ZnTe/In0.8125Ga0.1875P on InP(110) by ML-HSE06 + spin-orbit coupling (remark: this method failed a lab check) => band offset CBM(In0.8125Ga0.1875P) − CBM(ZnTe) -1.11 eV
AmSrO4 (C2/m) by ML-r2SCAN => effective mass of holes 2.67 mₑ
SnIn2Se4 (Fddd) by ML-r2SCAN+rVV10 => formation enthalpy -0.57 eV atom⁻¹
titanium (P6/mmm), single copper impurity atom by ML-r2SCAN => dissolution energy from the elemental solute 0.43 eV
Ba6La2RhPd (Fm-3m) by ML-r2SCAN => compression modulus 16.7 GPa
NiZr(PO4)2 (P21/m) by ML-r2SCAN+U => CBM effective mass 14.1 mₑ
RuSiO4 (Pmma), (100) facet by ML-r2SCAN => γ_surf 0.76 J m⁻²
BiAlK (C2/m), point defect V_{Bi} by ML-DD-RSH-CAM (remark: further charges may be stable) => (+1/0) donor level above the valence band 0.40 eV
Pd2Ag3Al2Mg10Y7 (C2/m) by ML-r2SCAN => estimated E_gap 0.00 eV
TiSiGeO6 (P-31c) by ML-r2SCAN (remark: without LO-TO splitting) => top zone-centre optical mode 828 1/cm
amorphous germanium-antimony-tellurium-selenium (41 at.% Ge, 32 at.% Sb, 22 at.% Te and 5 at.% Se) by ML-r2SCAN+rVV10 (remark: a learned potential made the glass) => density (d) 5.65 g/cc
K on diamond(001) by ML-r2SCAN => areal energy density of the interface 4.58 J m⁻²
film of CaIn2P2(0001) [P6_3/mmc] on Ca3WO6(010) [P2_1/c] by ML-r2SCAN+rVV10 (remark: this method failed a lab check) => work of separation per unit area 1.17 J m⁻²
Os(0001)/MnP-structured PtSi(210) interface by ML-r2SCAN+rVV10 (remark: this method failed a lab check) => interface separation energy 3.50 J m⁻²
amorphous SiO2/HfO2 gate stack with 50% Ce–50% Ga oxide dipole layer by ML-r2SCAN (remark: a learned potential made the glass; this method failed a lab check; the HfO2 is largely crystalline) => change in threshold voltage -0.279 V
AgNa2SbS3 (P2_1/c) by ML-r2SCAN => CBM effective mass 0.70 mₑ
In0.25Ga0.75As0.6875Sb0.3125/InxGa1−xAs (x = 0.5) heterojunction, coherently strained to (110)-oriented GaAs by ML-HSE06 + spin-orbit coupling (remark: this method failed a lab check) => band offset CBM(In0.5Ga0.5As) − CBM(In0.25Ga0.75As0.6875Sb0.3125) -0.18 eV
Al4ZnAg (C2/m) by ML-r2SCAN => formation enthalpy 0.04 eV atom⁻¹
BeZn3Te4 (I-42m), point defect Zn_{Te} by ML-HSE06 (remark: further charges may be stable) => (+1/0) donor level above the valence band 0.96 eV
U3Tl2Te4O18 (P-1) by ML-r2SCAN => estimated E_gap 2.10 eV
ZrGeO4(001) [I4_1/a]/HfSiO4(001) [I4_1/a] heterostructure by ML-r2SCAN+rVV10 with HSE06 band edges => band offset VBM(ZrGeO4) − VBM(HfSiO4) -0.14 eV
amorphous germanium-tellurium-sulfur (27 at.% Ge, 36 at.% Te and 37 at.% S) by ML-r2SCAN+rVV10 (remark: a learned potential made the glass) => Young modulus 18.6 GPa
MoTe2(0001) [P6_3/mmc]/WSe2(0001) [P6_3/mmc] heterostructure, lattice match 2 by ML-r2SCAN+rVV10 with HSE06 band edges => band offset VBM(MoTe2) − VBM(WSe2) -0.05 eV
GaInTeSe (Cm) by ML-r2SCAN => shear modulus 12.5 GPa
largely disordered AlNb on amorphous Al2O3 with 2 O/nm² between them by ML-r2SCAN (remark: a learned potential made the glass; this method failed a lab check) => metal gate effective work function 3.90 eV
HgHo2 (Pnma), (001) facet by ML-RPBE => RPBE adsorption energy of H -0.78 eV
film of Sc4C3(110) [I-43d] on Ga2AsP(112) [P-4m2] [zincblende (110)] by ML-r2SCAN+rVV10 (remark: this method failed a lab check) => work of separation per unit area 2.24 J m⁻²
Nb(110)/berlinite-structured GaPO4(01−12) interface by ML-r2SCAN+rVV10 with HSE06 band edges => n-type SBH 2.28 eV
Pd(111)/B-type pentoxide-structured Ta2O5(111) interface by ML-r2SCAN+rVV10 with HSE06 band edges => n-type SBH 1.67 eV
Cd3AsBr3 (Cmc2_1) by ML-r2SCAN => optical dielectric constant calculated with r2SCAN 4.80
amorphous gallium-hydrogen (65 at.% Ga and 35 at.% H, 1.779 g/cm3) by ML-r2SCAN+rVV10 (remark: a learned potential made the glass) => ΔEf 0.07 eV atom⁻¹
InAs1−xPx (x = 0.5)/In0.375Al0.3125Ga0.3125As heterojunction, coherently strained to (110)-oriented AlAs0.5Sb0.5 by ML-HSE06 + spin-orbit coupling (remark: this method failed a lab check) => band offset VBM(InAs0.5P0.5) − VBM(In0.375Al0.3125Ga0.3125As) -0.01 eV